According to ML-r²SCAN with HSE06 band edges, a TaPt$_2$ contact to H-terminated diamond(111) (remark: this method failed a lab check) has an electron barrier of 4.73 eV.
According to ML-r²SCAN with HSE06 band edges, a Ni$_2$Ge contact to ZnO(000$\bar{1}$) (remark: this method failed a lab check) has an electron barrier of 0.05 eV.
At the ML-r²SCAN with HSE06 band edges level, Nb3In on AlGaN2(000-1) (remark: this method failed a lab check) shows an electron barrier of 1.66 eV.
At the ML-r²SCAN with HSE06 band edges level, an ErAs contact to Si(111), with Ca segregation (remark: this method failed a lab check; 4f levels left out) shows an electron barrier of 0.45 eV.
At the ML-r²SCAN with HSE06 band edges level, a VIr$_3$ contact to 3C-SiC(110) (remark: this method failed a lab check) shows an electron barrier of 0.76 eV.
According to ML-r²SCAN with HSE06 band edges, a RhO$_2$ contact to ZnSe(001) (remark: this method failed a lab check) has an electron barrier of 2.11 eV.
At the ML-r²SCAN with HSE06 band edges level, a ZrZn contact to c-BN(001) (remark: this method failed a lab check) shows an electron barrier of 3.12 eV.
At the ML-r²SCAN with HSE06 band edges level, a Sc$_5$Si$_3$ contact to Si(110), with C segregation (remark: this method failed a lab check) shows an electron barrier of 0.27 eV.
According to ML-r²SCAN with HSE06 band edges, a HfSn contact to SiGe(001) (remark: this method failed a lab check) has an electron barrier of 0.53 eV.
At the ML-r²SCAN with HSE06 band edges level, TiCr2 on Ge(111) (remark: this method failed a lab check) shows an electron barrier of 0.50 eV.
According to ML-r²SCAN with HSE06 band edges, a ZrPd$_3$ contact to β-Ga$_2$O$_3$(001) (remark: this method failed a lab check) has an electron barrier of 0.27 eV.
According to ML-r²SCAN with HSE06 band edges, a TiSb contact to Si(001), with Se segregation (remark: this method failed a lab check) has an electron barrier of 0.24 eV.
According to ML-r²SCAN with HSE06 band edges, a Mg$_2$Y contact to AlP(001) (remark: this method failed a lab check) has an electron barrier of 0.29 eV.
According to ML-r²SCAN with HSE06 band edges, a W contact to AlGaN$_2$(000$\bar{1}$) (remark: this method failed a lab check) has an electron barrier of 1.82 eV.
According to ML-r²SCAN with HSE06 band edges, an IrSn contact to 3C-SiC(001) (remark: this method failed a lab check) has an electron barrier of 0.75 eV.
At the ML-r²SCAN with HSE06 band edges level, a ZrNi contact to AlN(10$\bar{1}$0) (remark: this method failed a lab check) shows an electron barrier of 2.61 eV.